# Machine-learning estimates (not calculations)

Calculations on PbAg2WSe4 (P3) with ML-r2SCAN yield a formation energy from the elements of -0.34 eV per atom.